Estimates from a network trained on simulations for real and hypothetical materials.

Calculations on the GaN–Y$_{0.7}$La$_{0.3}$O$_{0.91}$N$_{0.39}$ interface with ML-r2SCAN with hybrid band edges (remark: a learned potential made the glass; this method failed a lab check) yield a conduction band discontinuity (barrier for electrons) of 0.7 eV.

With ML-DFT-r2SCAN, we obtain for the (001) surface plane of In$_{2}$ZrN$_{3}$ (space group #139) a workfunction of 3.3 eV.

With ML-BEEF-vdW, on RPBE's structures, we obtain for the (10-10) surface plane of BaSi$_{3}$ (space group #194) a BEEF-vdW hydrogen adsorption energy E$_{ads}$ of 0.1 eV.

With ML-r2SCAN+rVV10, we obtain for HfTe$_{2}$(0001) (P-3m1) covered by ScVO$_{4}$(100) (I4$_{1}$/amd) (remark: this method failed a lab check) a work of separation of 0.3 J/m².

With ML-DFT-r2SCAN, we obtain for Nb$_{3}$C$_{7}$ (space group #12) a formation energy of -0.1 eV atom⁻¹.

Calculations on BaSrDy4O8 (space group Pmc21) with ML-PBE0 (remark: without LO-TO splitting) yield a highest Γ-point phonon frequency of 629 cm^-1.

With ML-DFT-HSE06, we obtain for C$_{14}$H$_{24}$LiSb (space group #2) an estimated band gap of 4.2 eV.

Calculations on O on the Pb site (OPb) in PbMg$_{39}$O$_{40}$ (space group #69) with ML-r2SCAN with HSE06 band edges (remark: further charges may be stable) yield a trap level E$_{t}$ − E$_{v}$ (+1/0) of 0.6 eV.

With ML-r2SCAN+rVV10, we obtain for the brookite-type TiO$_{2}$(110)–Mg(0001) interface (remark: this method failed a lab check) a work of separation of 1.4 J/m².

With ML-r2SCAN+rVV10, we obtain for Tb$_{4}$Br$_{3}$N$_{2}$F$_{3}$ (space group #11) an electron band mass of 1.5 m_0.

With ML-DFT-r2SCAN, we obtain for a dilute solid solution of vanadium in bcc calcium metal an E$_{sol}$ relative to the pure solute element of 1.2 eV.

With ML-r2SCAN+rVV10 with HSE06 band edges, we obtain for I4/mmm Pt2Si(101) on R3m InSe(0001) (remark: this method failed a lab check) a φ$_{Bn}$ of 0.0 eV.

Calculations on R-3c InF3(10-14) on Pa-3 PtAs2(110) with ML-r2SCAN+rVV10 with HSE06 band edges yield a valence band offset (InF$_{3}$ relative to PtAs$_{2}$) of -4.7 eV.

With ML-r2SCAN+rVV10, we obtain for amorphous Al67Ba33 oxynitride with 77% N (remark: a learned potential made the glass) a Young's modulus of elasticity of 94 GPa.

Calculations on amorphous Al62Si38 oxynitride with 35% N with ML-DFT-r2SCAN (remark: a learned potential made the glass) yield an estimated electronic band gap taking tail states into account of 3.3 eV.

Calculations on Fe on Al's site in Ag2Al2TeSe3 (space group C2) with ML-DFT-HSE06 (remark: further charges may be stable) yield a trap level E$_{t}$ − E$_{v}$ (0/-1) of 0.9 eV.